U<sub>2</sub>Mn<sub>5</sub>Sb<sub>3</sub>C<sub>3</sub> (I-4m2, No. 119) by ML-r2SCAN → optical reflectivity R at 450 nm 46 %
Y<sub>8</sub>Ga<sub>3</sub>Po<sub>4</sub>Se (P3m1, No. 156) by ML-r2SCAN+rVV10 → optical reflectivity R at 450 nm 35 %
Y<sub>2</sub>RhSc<sub>3</sub> (R-3m, No. 166) by ML-r2SCAN → optical reflectivity R at 450 nm 45 %
Mg<sub>2</sub>Pd<sub>3</sub>P<sub>2</sub> (Pc, No. 7) by ML-r2SCAN → optical reflectivity R at 450 nm 42 %
BaPdZnIn<sub>2</sub> (P4/nmm, No. 129) by ML-r2SCAN → optical reflectivity R at 450 nm 51 %
HfMn2V2Ge4Mo (P4/mbm) by ML-r2SCAN → optical reflectivity R at 450 nm 48 %
BaY<sub>2</sub>IrSe<sub>4</sub> (P2/m, No. 10) by ML-r2SCAN → optical reflectivity R at 450 nm 28 %
CaY<sub>7</sub>Al<sub>6</sub>Zn<sub>10</sub> (C2/m, No. 12) by ML-r2SCAN → optical reflectivity R at 450 nm 53 %